In place of calculations or measurements, all entries below give a machine-learned model's estimate of what the named method would yield. Some random noise has been added.

In the ML-predicted HSE06 description of the 1NN complex of the Cl interstitial with Sn on the B sublattice in bulk hexagonal BN, the pair binding strength (energy by which the neutral pair lies below its separate neutral constituents) is about 3.6 eV.
Checked the ML-predicted HSE06 pair binding energy (energy of the isolated neutral defects minus that of the neutral pair) for the nearest-neighbour pair of substitutional Hf and the Na-on-Si substitution in Si and got 2.74 eV.
With exchange and correlation described by ML-predicted r2SCAN, the segregation energy (energy change on moving the dopant from inside the semiconductor to its most stable interface site) for a single Fe interstitial at the buried interface of Ca (fcc)-covered SiGe(110) (remark: an idealized interface) is -1.2 eV.
This section concerns one Fe atom in an interstitial position placed at the Mo-on-Ge(110) interface (remark: an idealized interface), whose interfacial segregation energy in ML-predicted r2SCAN is -3.4 eV.
The relaxed work of separation for the Fe(110)/Sn-ended 211 MAX-type Zr2SnC(0001) stack with 7.3e14 atoms/cm² of N between the layers (remark: not checked against measurements), according to ML-predicted r2SCAN, is about 1.0 J/m2.
The entry for one In atom in place of a host Ge atom where Lu3Si5 meets Ge(111) (remark: an idealized interface) records the ML-predicted r2SCAN best-site segregation energy as -1.1 eV.
The value we adopt for the ML-predicted HSE06 pairwise binding energy of La occupying one Ge site and Ga occupying one Si site in adjacent positions in the SiGe (F-43m) lattice (remark: all defects neutral) is 1.05 eV.
The ML-predicted HSE06 result for the neutral-pair binding energy (positive when the pair is more stable than its separate neutral parts) of the first-neighbour pair formed by the Li_i defect and the Fe_i defect in Si is 1.0 eV.
Turning to Ag(111) on Al-ended 211 MAX-type Ti2AlC(0001) with an amount of S equivalent to 0.89 ML between them (remark: not checked against measurements), the ML-predicted r2SCAN relaxed separation energy per unit area amounts to 0.6 J/m2.
Note that the ML-predicted HSE06 binding energy (energy released when two neutral defects form a neutral pair) for the product of Ni at an interstitial site falling into a vacant O site in monoclinic HfO2 is about 1.68 eV.
Within the ML-predicted r2SCAN approximation, the segregation energy (final minus initial energy as the dopant leaves the semiconductor interior for the best interface site) for the C-on-Si substitution sitting between the NbAl3 film and the Si(001) surface (remark: an idealized interface) takes the value about 0.1 eV.
Question: For the Ru(0001)/β-YF3-type YF3(001) interface with 3.4 atoms of Si per square nanometre (remark: not checked against measurements), what is the relaxed separation work in ML-predicted r2SCAN? Answer: 0.5 J/m2.
For reference, the ML-predicted r2SCAN segregation energy (dopant energy at the best interface site minus that inside the semiconductor) for Er on SiGe(001) with one Pd atom in an interstitial position at the interface (remark: an idealized interface) is -2.8 eV.
For the Cr_i defect attached to the dopant-decorated vacancy SV in Si (Fd-3m) (remark: all defects neutral), the interstitial trapping energy expected from ML-predicted HSE06 is about 2.8 eV.
